Moreover, ZnP12 has an ML-estimated Vickers hardness of 2.72 GPa. CaHg3F5's ML-estimated Vickers hardness is 1.68 gigapascals. Importantly, the ML-estimated indentation hardness of HfZrMoC3 is 13.4 GPa. Just to confirm, the room-temperature ML-estimated hardness of holmium hexaboride is 1769 HV.